Read every value below as a machine-learned estimate of what the stated method would give, not as a calculation or measurement. Some random noise has been added.

With exchange and correlation described by estimated r²SCAN, the solute segregation energy (energy with the dopant at its preferred interface site less that with it in the semiconductor) for interstitial C at the boundary between Ge (110) and a film of Ni<sub>2</sub>Si (remark: an idealized interface) is -2.97 eV.
The estimated HSE06 data give the E_bind (neutral pair from neutral constituents, positive if bound) for Co on Ce's site next to interstitial Li in ceria (CeO2) (Fm-3m) as 2.5 eV.
In estimated r²SCAN, the bulk-to-interface segregation energy associated with substitutional Ge at the interface that Si (110) forms with YIn<sub>3</sub> (remark: an idealized interface) is -0.1 eV.
For Pd (001) on MoO<sub>2</sub> (100) (tugarinovite structure) with 8.5 C atoms per square nanometre where the two meet (remark: this method has passed no lab check, and failed one on pairs that react), estimated r²SCAN+rVV10 gives the relaxed work of adhesion as 0.7 J/m².
As for a vacancy whose nearest neighbours include three In in diamond cubic Si (Fd$\bar{3}$m) after capturing an extra F atom between lattice sites, the attachment energy (one extra neutral interstitial joining a neutral cluster, positive if bound) with estimated HSE06 comes out at about 2.4 eV.
Checked the estimated HSE06 binding energy (positive if they attract) (between neutral defects) for a Te–Cl defect pair (Te(O)–Cl(O)) in cubic yttria (Ia-3) and got -0.3 eV.
With exchange and correlation described by estimated HSE06, the binding energy (positive if they attract) (between neutral defects) for a tungsten–boron defect pair ($\mathrm{W_{Ge}}$–$\mathrm{B_{Ge}}$) in zinc-blende Si$_{0.5}$Ge$_{0.5}$ (ordered mixed crystal) is about 0.03 eV.
For the Ni (001)/SrO-terminated SrTiO<sub>3</sub> (001) (cubic perovskite structure) junction incorporating Mg at 1/4 monolayer coverage (remark: this method failed a lab check: a work of adhesion's change between two substrates), we find the estimated r²SCAN+rVV10 relaxed work of separation to be 1.5 J/m².
The estimated r²SCAN prediction for the minimum segregation energy (interface minus semiconductor interior, at the most favourable site) of P substituting for Si at the boundary between Si (110) and a film of Hf<sub>5</sub>Ge<sub>3</sub> (remark: an idealized interface) is about -1.29 eV.
For the film-substrate work of separation (including relaxation, with the impurity remaining on the surface where it is more stable) of Au (001) deposited over 5.0e14 N atoms per square centimetre on Al-terminated Nb<sub>2</sub>AlC (0001) (211 MAX structure) (remark: not checked against measurements), estimated r²SCAN yields 2.3 J/m².
Our estimated HSE06 estimate of the binding energy E<sub>b</sub> for neutral pair from neutral constituents (energy cost of separating the pair) for a Co<sub>Ge</sub>-Sc<sub>i</sub> pair in zinc-blende SiGe (compositionally ordered alloy) is 1.9 eV.
Going by estimated HSE06, the complex binding energy (energy cost of separating the pair) for neutral pair from neutral constituents for the (Pd(Si) + Au(Si)) complex in Si-I should be 0.7 eV.
For substitutional Ga in the interfacial region of YGe/Si (110) (remark: an idealized interface), the dopant segregation energy expected from estimated r²SCAN is about -1.2 eV.
The estimated r²SCAN data give the interfacial segregation energy for Ni at an interstitial site at the buried interface of BaSi<sub>6</sub> (relaxed from COD 8103027)-covered Si (100) (remark: an idealized interface) as -0.72 eV.
The estimated r²SCAN prediction for the segregation energy (energy change on moving the dopant from inside the semiconductor to its most stable interface site) of the H_i defect at the junction of Hf and SiGe (100) (remark: an idealized interface) is -1.59 eV.
